Estimates, from a fitted model

Columns: ML-estimated Debye temperature Θ_D [K]; ML-estimated formation energy [eV/atom]; ML-estimated bulk modulus K [GPa]; ML-estimated melting temperature T_m [kelvin]; ML-estimated thermal conductivity [W/(cm K)]
SrAs0.1P2.9 | 310 -0.72 45 1306 0.0172
ZrSiNi2 | 400 -0.78 170 1788 0.100
MgNbCl (Pnma, No. 62) | 310 -0.93 63 1243 0.111
Nb0.78Hf0.22 | 220 -0.07 150 2354 0.201
Tb3Co1.07Ni0.93 | 200 -0.28 59 1013 0.0112
LaCu3Si4O12 | 500 -2.59 100 1594 0.0334
PrRhAs | 240 -1.16 110 1774 0.060
CsPd13 | 240 -0.02 150 1677 0.342